Approximate values from a learned model for possibly hypothetical materials (not first-principles results):

CsTeSbO6 (Ima2); ML-HSE06; predicted VBM–CBM gap 3.23 eV
CaAlON (Pna21); ML-HSE06; predicted VBM–CBM gap 4.33 eV
CuNiHg2Se4 (P-3m1); ML-HSE06; predicted VBM–CBM gap 0.00 eV
RbGaSnF6 (P3); ML-HSE06; predicted VBM–CBM gap 5.64 eV